C₂₈H₃₆O₂S₄Si₂ (R3c, no. 161)
functional: ML-r2SCAN+rVV10
remark: without LO-TO splitting
maximum zone-center phonon frequency (no LO-TO splitting): 3176 1/cm

BaIr2O6 (R3)
functional: ML-r²SCAN
remark: without LO-TO splitting
maximum zone-center phonon frequency (no LO-TO splitting): 698 1/cm

BaTiSiP₂O₁₀ (P3̄, no. 147)
functional: ML-r²SCAN
remark: without LO-TO splitting
maximum zone-center phonon frequency (no LO-TO splitting): 1160 1/cm

MgIr₃Ge₇ (P1, no. 1)
functional: ML-r²SCAN
remark: without LO-TO splitting
maximum zone-center phonon frequency (no LO-TO splitting): 300 1/cm

CaN₄H₈Cl₂ (C2/m, no. 12)
functional: ML-r2SCAN+rVV10
remark: without LO-TO splitting
maximum zone-center phonon frequency (no LO-TO splitting): 3604 1/cm

Ga₂AlP₃ (Cc, no. 9)
functional: ML-r²SCAN
remark: without LO-TO splitting
maximum zone-center phonon frequency (no LO-TO splitting): 437 1/cm

Rb₂S₅ (P2₁2₁2₁, no. 19)
functional: ML-r2SCAN+rVV10
remark: without LO-TO splitting
maximum zone-center phonon frequency (no LO-TO splitting): 505 1/cm

Sn₃Y₄ (Fd3̄m, no. 227)
functional: ML-r²SCAN
remark: without LO-TO splitting
maximum zone-center phonon frequency (no LO-TO splitting): 178 1/cm

Ag₂ZnCoBr₆ (P2₁/c, no. 14)
functional: ML-r2SCAN+U
remark: without LO-TO splitting
maximum zone-center phonon frequency (no LO-TO splitting): 221 1/cm

Ag₂HgNbSe₂S₂ (Fmm2, no. 42)
functional: ML-r²SCAN
remark: without LO-TO splitting
maximum zone-center phonon frequency (no LO-TO splitting): 369 1/cm

scheelite-type ThGeO₄
functional: ML-HSE
remark: without LO-TO splitting
maximum zone-center phonon frequency (no LO-TO splitting): 782 1/cm

Sr2SnMoO6 (P21/c)
functional: ML-r²SCAN
remark: without LO-TO splitting
maximum zone-center phonon frequency (no LO-TO splitting): 758 1/cm

BaTlI₃ (R3̄c, no. 167)
functional: ML-r2SCAN+rVV10
remark: without LO-TO splitting
maximum zone-center phonon frequency (no LO-TO splitting): 120 1/cm

ordered Sr₀.₅Ca₀.₅SnO₃ (R3̄, no. 148)
functional: ML-r2SCAN+D4
remark: without LO-TO splitting
maximum zone-center phonon frequency (no LO-TO splitting): 635 1/cm

CdTeF (P4/n, no. 85)
functional: ML-r2SCAN+rVV10
remark: without LO-TO splitting
maximum zone-center phonon frequency (no LO-TO splitting): 294 1/cm

NaNbO₃ (R3̄, no. 148)
functional: ML-r²SCAN
remark: without LO-TO splitting
maximum zone-center phonon frequency (no LO-TO splitting): 775 1/cm

Sr₄TaAgBi₆O₂₂ (R3c, no. 161)
functional: ML-r²SCAN
remark: without LO-TO splitting
maximum zone-center phonon frequency (no LO-TO splitting): 702 1/cm

LaMnBiP₂ (P3m1, no. 156)
functional: ML-r²SCAN
remark: without LO-TO splitting
maximum zone-center phonon frequency (no LO-TO splitting): 313 1/cm

AgB₂ (Pc, no. 7)
functional: ML-r2SCAN+rVV10
remark: without LO-TO splitting
maximum zone-center phonon frequency (no LO-TO splitting): 1133 1/cm

BaNd2PtO5 (P4/mbm)
functional: ML-r²SCAN
remark: without LO-TO splitting
maximum zone-center phonon frequency (no LO-TO splitting): 727 1/cm

C6H12MnN8O2 (C2/c)
functional: ML-r2SCAN+rVV10
remark: without LO-TO splitting
maximum zone-center phonon frequency (no LO-TO splitting): 3401 1/cm

Na2FeScSi4O12 (C2)
functional: ML-r2SCAN+U
remark: without LO-TO splitting
maximum zone-center phonon frequency (no LO-TO splitting): 1084 1/cm

BaLa₂TeO₇ (P2₁/c, no. 14)
functional: ML-r2SCAN0
remark: without LO-TO splitting
maximum zone-center phonon frequency (no LO-TO splitting): 742 1/cm

Cu2B2Te3S (Pmn21)
functional: ML-HSEsol
remark: without LO-TO splitting
maximum zone-center phonon frequency (no LO-TO splitting): 644 1/cm